Approximate values: calculated results with some random noise added.

Approximate HSE06 hybrid DFT | a Si substitutional on Hf next to a Sc substitutional on Hf (Si(Hf)–Sc(Hf)) in monoclinic HfO₂ (remark: the host may rearrange around Sc_Hf(+1)) | complex binding energy (Fermi level at the host's own trapped hole's level, positive if bound) | about 0.2 eV
This section concerns the Ru (101̄1) grain boundary with O segregated to interstitial sites 1 and 2, whose mean segregation energy ΔE_seg per point defect in approximate r2SCAN meta-GGA is about -2.02 eV.
[approximate r2SCAN meta-GGA] The dopant energy at the interface relative to that in bulk Si₀.₅Ge₀.₅ for B_Ge or B_Si at the Si₀.₅Ge₀.₅/Si(111) interface (0.65×10¹⁴ per cm²) (remark: the alloy is an ordered stand-in) is about -0.03 eV.
Here the valence band offset (SbI₃ relative to MoTeS) for a bilayer with MoTeS on top of SbI₃ (remark: this method failed a lab check: barrier for holes) is given by approximate r2SCAN+rVV10 with HSE06 band edges as about -0.34 eV.
For a system consisting of substitutional As on Si site 1 (4 Ti and 1 Si neighbors) in the film of the amorphous Ti₀.₅₀Si₀.₅₀/Si contact (sample 1), the approximate r2SCAN (Ansatz, on VASP's structure) segregation energy E_seg from the bulk is -0.8 eV.
Going by approximate r2SCAN meta-GGA, the mean segregation energy ΔE_seg per point defect for a Σ5(310) grain boundary in W with C in hole 1 and H in hole 2, in a 2-fold cell should be about -1.5 eV.
For Cl as an interstitial at the interface of Ge on Si(110) (0.8×10¹⁴ per cm²) (remark: another sort of site lies lower), the approximate r2SCAN meta-GGA interface segregation energy E_seg with respect to bulk Si is -0.2 eV.
Note on Al on Si's site next to a vacancy of O in Si2N2O (Cmc21): complex binding energy ((Al(Si)-V(O))[−] formed from Al(Si)[−] + V(O)[0], positive if bound) with approximate r2SCAN meta-GGA is about 0.3 eV.
The approximate HSE06 hybrid DFT functional places the complex binding energy ((Sc(Hf)-Sn(Hf))[2+] formed from Sc(Hf)[+] + Sn(Hf)[+], positive if bound) for Sc on Hf's site next to Sn on Hf's site in monoclinic HfO2 (P21/c) (remark: the host may rearrange around Sc_Hf(+1)) at about 0.3 eV.
Result for PbSi₃ on an a-HfO₂ substrate (remark: a learned potential made the glass), approximate r2SCAN meta-GGA level, work of separation with slabs frozen at the interface geometry: 1.39 J/m^2.
Approximate HSE06 + spin-orbit coupling | the junction between GaN and In₀.₁₈₇₅Al₀.₅Ga₀.₃₁₂₅N on GaN(0001) | conduction band offset (In₀.₁₈₇₅Al₀.₅Ga₀.₃₁₂₅N relative to GaN) | about 0.35 eV
The approximate r2SCAN+rVV10 value of the interface separation energy for Pb (001) on a Nb-terminated Nb₂AlC (0001) (211 MAX type) substrate is 2.35 J/m^2.
